Estimated by a model fitted to DFT

Q: What does estimated r²SCAN+rVV10 give for a film of monoclinic Pd$_7$Se$_2$ (001) on tetragonal WO$_3$ (001) (remark: this method failed a lab check: work of separation)?
A: The work of separation is 0.81 J/m².

Q: What does estimated r²SCAN+rVV10 give for R-3 MgPSe3(0001) on I41/a SrWO4(101)?
A: The work of separation is 0.28 J/m².